α-Ga(001)/tetragonal HfO<sub>2</sub>(001) / ML-r2SCAN+rVV10 (remark: this method failed a lab check) / interfacial work of separation: 0.6 J m-2
cubic YMg(110)/CsCl-type YbPd(110) / ML-r2SCAN+rVV10 (remark: this method failed a lab check) / interfacial work of separation: 2.2 J m-2
orthorhombic ZrGe<sub>2</sub>(010)/hexagonal ScAl<sub>3</sub>C<sub>3</sub>(0001) / ML-r2SCAN+rVV10 (remark: this method failed a lab check) / interfacial work of separation: 2.0 J m-2
hexagonal TaS<sub>2</sub>(0001)/hexagonal Zr(0001), coincidence cell 3 / ML-r2SCAN+rVV10 (remark: this method failed a lab check) / interfacial work of separation: 3.3 J m-2
Ia-3 Sc2O3(110) on P-3m1 MgBr2(0001) / ML-r2SCAN+rVV10 (remark: this method failed a lab check) / interfacial work of separation: 0.3 J m-2
tetragonal Ba<sub>2</sub>PbO<sub>4</sub>(001)/hexagonal AlN(11-20), coincidence cell 2 / ML-r2SCAN+rVV10 (remark: this method failed a lab check) / interfacial work of separation: 1.8 J m-2
cubic BaSe(100)/cubic SrSe(100) / ML-r2SCAN+rVV10 (remark: this method failed a lab check) / interfacial work of separation: 0.6 J m-2
Fm-3m MgO(100) on P-421m BaSe3(001), fit 2 / ML-r2SCAN+rVV10 (remark: this method failed a lab check) / interfacial work of separation: 0.2 J m-2
F-43m GaAs(110) on P-4m2 AlInAs2(112) [zincblende (110)] / ML-r2SCAN+rVV10 (remark: this method failed a lab check) / interfacial work of separation: 1.7 J m-2
tetragonal Ba<sub>4</sub>Sb<sub>2</sub>O(001)/scheelite-type CaZnF<sub>4</sub>(001) / ML-r2SCAN+rVV10 (remark: this method failed a lab check) / interfacial work of separation: 0.9 J m-2
orthorhombic LaGaO<sub>3</sub>(110)/trigonal Ge<sub>2</sub>Sb<sub>2</sub>Te<sub>5</sub>(0001) / ML-r2SCAN+rVV10 (remark: this method failed a lab check) / interfacial work of separation: 0.4 J m-2
cubic FeCo(110)/orthorhombic V<sub>3</sub>B<sub>4</sub>(001) / ML-r2SCAN+rVV10 (remark: this method failed a lab check) / interfacial work of separation: 4.6 J m-2